| crystal | space group | theory | electronic permittivity |
|---|---|---|---|
| SrCaCrRe2O12 | P2_1/c | ML-HSE06 | 2.9 |
| ordered In0.625Al0.375Sb | P-4 | ML-HSEsol | 12 |